Machine-learning estimates, not calculations

Crystal  Method  Remark  Work of separation W_sep [J/m²]
tetragonal Ba3In2O6 (001)/tetragonal TaBO4 (110) junction  ML-predicted r²SCAN+rVV10  -  0.9
cubic SrTl (111)/tetragonal SrHCl (001) junction  ML-predicted r²SCAN+rVV10  this method failed a lab check: work of separation  0.29